## monoclinic Sr₂BiTaSe₆ in C2/m, No. 12
ML-r²SCAN+rVV10 results
electron effective mass: 0.41 m_e

## triclinic MgZrNbVO₈ in P1, No. 1
ML-r²SCAN results
electron effective mass: 5.2 m_e